The (01-15) surface plane of rhombohedral Sr-Ca-Ga compound Sr2CaGa2 (R-3m) was studied in ML-r2SCAN, where its work function equals 2.81 eV. Ti2V8Ge2Cl3F3 (P63/mmc) was studied in ML-r2SCAN, where its energy of formation equals -1.29 eV per atom. Within ML-r2SCAN, amorphous Al25.8Ge5.2P4.4Si1.5O63.1 (remark: a learned potential made the glass) is found to have a static dielectric constant of 7.5. Within ML-r2SCAN, the (112) surface plane of tetragonal Sm-Pt-Mn compound Sm5Pt2Mn (I4/mcm) is found to have a work function of 2.83 eV. Within ML-r2SCAN, N dissolved in Ru at 550 K is found to have a free energy of segregation to grain boundaries of -1.16 eV. Within ML-r2SCAN, tetragonal In4 La3 O18 Sr1 V6 (P4/mmm) is found to have a shear modulus of 81 GPa. rhombohedral titanium zirconium nitride (Ti8Zr3N2) (R-3m) was studied in ML-r2SCAN, where its shear modulus equals 55 GPa. Within ML-r2SCAN, NbIr on Si(110), with segregated As is found to have an interface energy of 0.24 J/m². WSe2 (0001) (P6_3/mmc) with a LaMg (110) (Pm-3m) overlayer was studied in ML-r2SCAN+rVV10 with HSE06 band edges (remark: this method failed a lab check), where its electron barrier equals 0.43 eV. orthorhombic yttrium tin bismuth nitride (Y4SnBiN) (Cmcm) was studied in ML-r2SCAN+rVV10, where its plasma frequency equals 2.35 eV. amorphous Al17Si17Ti2.2O63.8 was studied in ML-r2SCAN (remark: a learned potential made the glass), where its formation energy equals -3.01 eV/atom. A lead-for-bismuth substitution (PbBi) in monoclinic barium bismuth oxide (BaBi2O4) (C2/m) (in the growth environment that most promotes this defect) was studied in ML-r2SCAN+rVV10 with HSE06 band edges (remark: further charges may be stable), where its formation energy with Fermi level in mid gap equals 0.44 eV. Within ML-r2SCAN, orthorhombic calcium aluminum hafnium oxide (CaAl2HfO6) (Pmc2_1) (for T = 300 K) is found to have an isotopically pure lattice thermal conductivity of 8.0 W/(m K). P6/mmm HfB2(0001) on P-31m CaSb2O6(10-12) was studied in ML-r2SCAN+rVV10 with HSE06 band edges (remark: this method failed a lab check), where its electron barrier equals 0.33 eV. The vanadium–zinc anti-site defect pair in columbite-type ZnV2O6 (charge: 0) was studied in ML-r2SCAN, where its energy to exchange two nearby atoms equals 1.74 eV. amorphous lead-silicon-antimony-selenium-sulfur (28 at.% Pb, 25 at.% Si, 3 at.% Sb, 32 at.% Se and 12 at.% S) was studied in ML-r2SCAN+D3 (remark: a learned potential made the glass), where its predicted gap without tail states equals 1.69 eV.